GaMgLa2S5 [Cmc21, No. 36], (100) face / ML-r2SCAN+rVV10 / E_surf: 0.90 J/m2